Surrogate-model predictions

a PtIn2(110)/TiGe2(010) junction was studied in ML-predicted r²SCAN+rVV10, where its work of separation equals 1.84 J m-2.
Fd-3m LaNi2(110) on Pbcn V2C(110) was studied in ML-predicted r²SCAN+rVV10, where its work of separation equals 3.81 J m-2.
P-6m2 WN(10-10) on P63mc CdSe(0001)A was studied in ML-predicted r²SCAN+rVV10 (remark: this method failed a lab check: work of separation), where its work of separation equals 0.42 J m-2.
Within ML-predicted r²SCAN+rVV10, a rock-salt NbN(100)/MoSi2(101) junction is found to have a work of separation of 2.38 J m-2.